Machine-learning estimates for possibly hypothetical materials (not simulated directly).

| Compound | Space group | Functional | Electron mass m* in the basal (ab) plane [m_0] |
|---|---|---|---|
| BaPtF6 | P-31c | ML-r2SCAN meta-GGA | 6.6 |
| Lu6WO12 | R-3 | ML-r2SCAN meta-GGA | 7.3 |
| BaI2 (barium diiodide) | P-3m1 | ML-r2SCAN+U+rVV10 | 0.57 |
| RbAcS4 | P4/nbm | ML-r2SCAN+rVV10 | 0.54 |
| CH6F6N3Sb | R-3m | ML-r2SCAN+rVV10 | 1.05 |
| TlGaAl2Cl8 | P-3m1 | ML-r2SCAN+rVV10 | 0.81 |
| Rb2HCl | R-3m | ML-r2SCAN+rVV10 | 0.59 |
| CdBeS2 | I-42d | ML-r2SCAN meta-GGA | 0.269 |
| Sr3ScRhO6 | R-3c | ML-r2SCAN+U | 8.0 |
| GdAl2Cu3Se3O3 | R-3m | ML-r2SCAN meta-GGA | 0.48 |
| MgGa2Se4 | I-42m | ML-r2SCAN+rVV10 | 0.172 |
| CaNaSeF | P4/nmm | ML-r2SCAN meta-GGA | 0.38 |
| Tl3CoZn2F9 | P-3m1 | ML-r2SCAN meta-GGA | 4.6 |
| KBa2TlSe8 | P4/nbm | ML-r2SCAN+rVV10 | 0.53 |
| BeAl2Te4 | I-4 | ML-r2SCAN+rVV10 | 0.37 |
| NaAgMn2O8 | P-3m1 | ML-r2SCAN meta-GGA | 2.67 |
| Na6SiGeF14 | P4/mbm | ML-r2SCAN meta-GGA | 0.65 |
| CeCu2NpO2S2 | P4mm | ML-r2SCAN meta-GGA | 0.94 |
| CdPtBr6 | P-31m | ML-r2SCAN+rVV10 | 3.4 |
| K2SeI4Cl2 | I4/mmm | ML-r2SCAN+rVV10 | 0.30 |
| MgZnIn4S8 | P-4 | ML-r2SCAN meta-GGA | 0.236 |
| CsLaSe2 | R-3m | ML-r2SCAN+rVV10 | 0.54 |
| TlOF | P41212 | ML-r2SCAN meta-GGA | 0.264 |
| KMnCrF6 | P-31c | ML-r2SCAN+U | 23.7 |
| Rb3Sc3NpS8 | R-3m | ML-r2SCAN+rVV10 | 3.2 |
| BaCaV3CrOs2O17 | R3m | ML-r2SCAN meta-GGA | 5.9 |
| Sr2LaFe5O11 | P6_3mc | ML-r2SCAN+U | 7.0 |
| Co(O2)5 | P4/mcc | ML-r2SCAN+rVV10 | 6.2 |
| K3HgCa2F9 | P-3m1 | ML-r2SCAN meta-GGA | 0.87 |
| ErCrS4 | I4_122 | ML-r2SCAN+U | 2.57 |
| NiCr3(OH)6Br2 | R-3m | ML-r2SCAN+U | 6.3 |
| BiScSeO6 | P4_2nm | ML-r2SCAN+U | 1.02 |